Learned estimates of DFT results for materials that may not exist

ML-r2SCAN predicts that the (11-2) surface of Pa3AlBi2O12 (Cc) has an E_vac − E_VBM of 6.45 eV.

ML-r2SCAN gives the (10-1) surface plane of La2O7Zr2 (P-1) an E_vac − E_VBM of 5.89 eV.

ML-r2SCAN gives the (101) surface plane of In2Na2S3Te (C2) an E_vac − E_VBM of 5.54 eV.

ML-r2SCAN predicts that the (111) surface plane of K2NbO10Si2Ta (P4/mmm) has an E_vac − E_VBM of 5.52 eV.

ML-r2SCAN gives the (011) surface plane of Ga2Mg3P4 (Pbam) an E_vac − E_VBM of 4.52 eV.

ML-r2SCAN+U gives the (110) surface plane of MgO4TiV (P4122) an E_vac − E_VBM of 3.72 eV.

ML-r2SCAN predicts that the (10-12) surface of Ti2(CN2)3 (P6322) has an E_vac − E_VBM of 5.46 eV.

ML-r2SCAN gives the (001) surface plane of La8O24SbSc7 (P-1) an E_vac − E_VBM of 4.27 eV.

ML-r2SCAN+rVV10 predicts that the (11-20) surface plane of S4Sc2Zn (R3m) has an E_vac − E_VBM of 6.03 eV.

ML-r2SCAN gives the (211) surface plane of N2W (Fd-3m) an E_vac − E_VBM of 5.72 eV.

ML-r2SCAN+rVV10 predicts that the (10-14) surface plane of Bi3S8Tl3U (R-3m) has an E_vac − E_VBM of 4.10 eV.

ML-r2SCAN+U predicts that the (023) surface plane of MnNiO12V4 (P-1) has an E_vac − E_VBM of 6.90 eV.

ML-r2SCAN predicts that the (110) surface of TiHf4O10 (P-421m) has an E_vac − E_VBM of 7.21 eV.

ML-r2SCAN gives the (0001) surface of RbSrI3 (R-3) an E_vac − E_VBM of 6.56 eV.

ML-r2SCAN+U predicts that the (001) surface plane of AcFe5O12Sr3 (P1) has an E_vac − E_VBM of 4.55 eV.

ML-r2SCAN+U+rVV10 gives the (011) surface plane of NiO6V2 (P-1) an E_vac − E_VBM of 8.18 eV.

ML-r2SCAN+rVV10 gives the (10-2) surface plane of Br6Ca2Mg (P21/c) an E_vac − E_VBM of 7.24 eV.

ML-r2SCAN predicts that the (120) surface plane of AgNaO3Ti (P212121) has an E_vac − E_VBM of 5.24 eV.

ML-r2SCAN gives the (010) surface plane of S5Y2Zn2 (C2/c) an E_vac − E_VBM of 6.00 eV.

ML-r2SCAN+rVV10 predicts that the (101) surface of GeTeSe (P-1) has an E_vac − E_VBM of 5.42 eV.

ML-r2SCAN gives the (110) surface plane of BSbSe3 (P21/c) an E_vac − E_VBM of 5.54 eV.

ML-r2SCAN gives the (111) surface plane of Ag3Br3Rb2S (P-1) an E_vac − E_VBM of 4.82 eV.

ML-r2SCAN+rVV10 gives the (010) surface plane of AgInMgTe3 (Cc) an E_vac − E_VBM of 5.53 eV.

ML-r2SCAN+U predicts that the (102) surface plane of FNbO3Zn (P21/m) has an E_vac − E_VBM of 7.50 eV.